Approximate values: calculated results with some random noise added.

For reference, the approximate r2SCAN meta-GGA 3D migration energy E_m (upper bound) for V_Sn-mediated W_Sn diffusion in rutile SnO₂ (charge state -2) is 5.9 eV.
Note that the approximate r2SCAN meta-GGA upper-bound migration energy E_m parallel to the (1 0 0) plane for interstitial beryllium diffusion in monoclinic HfO₂ (charge state +2) is 0.54 eV.
Method: approximate r2SCAN meta-GGA; property: 3D migration energy E_m (upper bound); structure: W migration by the vacancy mechanism in HfO2 (P21/c, monoclinic, on Hf's site, paired with a vacancy of Hf, charge -2) (remark: The r2SCAN search in the smaller supercell gave a path whose top lies 0.2 eV above this path's highest saddle in that same cell); value: 5.0 eV.
Within approximate r2SCAN meta-GGA, the 3D migration energy E_m (upper bound) for interstitial nitrogen diffusion in 4H-SiC (charge state -1) comes to about 3.64 eV.
For interstitial platinum diffusion in ordered zinc-blende In₀.₅Ga₀.₅As (charge state +1, unpaired electrons: 1) (remark: The search reached its limit of time before it had tried every likely hop, so a lower path is likelier than usual), the 3D migration energy E_m (upper bound) expected from approximate r2SCAN meta-GGA is 0.68 eV.
